Estimates, from a fitted model

For each compound: ML-estimated Young modulus [GPa]; ML-estimated Vickers hardness [HV]; ML-estimated bulk modulus B [GPa]; ML-estimated melting point [K]
Ti3Si0.29Ge0.71C2 is 317, 310, 178, 2500
Ge0.26Sn0.74 is 64, 300, 52, 600
Tb0.5Sc0.5 is 65, 69, 46.6, 1500
VCs is 12.5, 79, 10.6, 760
MnCr4Al8 is 176, 564, 114, 1500
Cmcm SnCd3 is 25.7, 60, 50.0, 480
Ag2S0.93Se0.07 is 27.3, 36, 59, 1000
Ti0.05W0.95C is 619, 3000, 390, 3200